{"formula": "Ag2CaIn3", "sg": "P6/mmm", "xc": "ML-r2SCAN meta-GGA", "absorption of a small sphere in water (700 to 1350 nm) [μm²/μm³]": 3.46}
{"formula": "Zr2RhGa3", "sg": "Cm", "xc": "ML-r2SCAN meta-GGA", "absorption of a small sphere in water (700 to 1350 nm) [μm²/μm³]": 5.28}
{"formula": "Sc4PdAgGa2", "sg": "R-3m", "xc": "ML-r2SCAN meta-GGA", "absorption of a small sphere in water (700 to 1350 nm) [μm²/μm³]": 9.4}
{"formula": "Eu3InP3", "sg": "Cmce", "xc": "ML-r²SCAN+rVV10", "absorption of a small sphere in water (700 to 1350 nm) [μm²/μm³]": 6.12}
{"formula": "BeHf4GaC2", "sg": "P-6m2", "xc": "ML-r2SCAN meta-GGA", "absorption of a small sphere in water (700 to 1350 nm) [μm²/μm³]": 6.67}
{"formula": "Ca2Ir9Te3Zr18", "sg": "I4/mmm", "xc": "ML-r2SCAN meta-GGA", "absorption of a small sphere in water (700 to 1350 nm) [μm²/μm³]": 5.58}
{"formula": "Mn2RuIr6", "sg": "C222", "xc": "ML-r2SCAN meta-GGA", "absorption of a small sphere in water (700 to 1350 nm) [μm²/μm³]": 2.51}
{"formula": "Al14BeSc4", "sg": "P4/mnc", "xc": "ML-r2SCAN meta-GGA", "absorption of a small sphere in water (700 to 1350 nm) [μm²/μm³]": 4.33}
{"formula": "B2GaNi3", "sg": "C2/m", "xc": "ML-r2SCAN meta-GGA", "absorption of a small sphere in water (700 to 1350 nm) [μm²/μm³]": 5.78}
{"formula": "Ag5Sc2Zn2", "sg": "P-6m2", "xc": "ML-r2SCAN meta-GGA", "absorption of a small sphere in water (700 to 1350 nm) [μm²/μm³]": 4.46}
{"formula": "Be7CdSb16Sn8", "sg": "R-3m", "xc": "ML-r²SCAN+rVV10", "absorption of a small sphere in water (700 to 1350 nm) [μm²/μm³]": 2.65}
{"formula": "AlCaCu", "sg": "C2/m", "xc": "ML-r2SCAN meta-GGA", "absorption of a small sphere in water (700 to 1350 nm) [μm²/μm³]": 5.01}